Estimated by a model fitted to DFT

ML-r2SCAN+rVV10 gives the orthorhombic W$_{2}$C(101)/orthorhombic OsP$_{2}$(010) interface (remark: this method failed a lab check: work of separation) a work of separation of 3.36 J m⁻². ML-r2SCAN+rVV10 predicts that NiSi(111) (MnP structure) with an Ir(001) overlayer (remark: this method has passed no lab check, and failed one on pairs that react) has a work of separation of 4.89 J m⁻². ML-r2SCAN+rVV10 predicts that Pm-3m ScPd3(111) on Pnma SrZnO2(001) (remark: this method failed a lab check: work of separation) has a work of separation of 1.87 J m⁻². ML-r2SCAN+rVV10 gives the cubic FeNi$_{3}$(100)/trigonal CaMg$_{2}$N$_{2}$(0001) interface (remark: this method failed a lab check: work of separation) a work of separation of 1.35 J m⁻². ML-r2SCAN+rVV10 predicts that Fd-3m PrPt2(100) on I4/mmm WSi2(110) has a work of separation of 3.39 J m⁻². ML-r2SCAN+rVV10 predicts that P42/mnm NiF2(110) on Fm-3m KCl(100) has a work of separation of 0.4 J m⁻². ML-r2SCAN+rVV10 predicts that the AuCu3-type TmIn$_{3}$(100)/CrB-type TaB(111) interface has a work of separation of 2.91 J m⁻². ML-r2SCAN+rVV10 predicts that the hexagonal WC(10-10)/half-Heusler NbFeSb(100) interface (remark: this method failed a lab check: work of separation) has a work of separation of 3.88 J m⁻². ML-r2SCAN+rVV10 gives the NiAs-type RhTe(10-11)/SnSe(100) (Pnma) interface (remark: this method failed a lab check: work of separation) a work of separation of 0.45 J m⁻². ML-r2SCAN+rVV10 predicts that Imm2 Cu2SnTe3(101) on Fm-3m CaF2(111) (remark: this method failed a lab check: work of separation) has a work of separation of 0.22 J m⁻². ML-r2SCAN+rVV10 predicts that the α-W(110)/orthorhombic CoB(001) interface has a work of separation of 5.66 J m⁻². ML-r2SCAN+rVV10 gives Pm-3m TmMg(110) on Pm-3n Nb3Sn(110) a work of separation of 3.11 J m⁻². ML-r2SCAN+rVV10 gives the tetragonal Bi$_{2}$O$_{2}$Se(103)/tetragonal Dy$_{2}$O$_{2}$Te(103) interface a work of separation of 1.32 J m⁻². ML-r2SCAN+rVV10 predicts that the bcc Cr(110)/trigonal CaO$_{2}$H$_{2}$(0001) interface (remark: this method failed a lab check: work of separation) has a work of separation of 0.47 J m⁻². ML-r2SCAN+rVV10 gives Pa-3 PdAs2(100) on P4/nmm CaHBr(001) (remark: this method failed a lab check: work of separation) a work of separation of 0.23 J m⁻². ML-r2SCAN+rVV10 gives the hexagonal Y$_{5}$Ge$_{3}$(0001)/trigonal La$_{2}$O$_{2}$S(0001) interface (remark: this method failed a lab check: work of separation) a work of separation of 1.4 J m⁻².